Machine-learning estimates, not calculations

When the 1NN complex of As at a site normally held by C with the Si vacancy in 3C-SiC is calculated with surrogate HSE06, the binding energy evaluated at the valence band's top is 2.1 eV.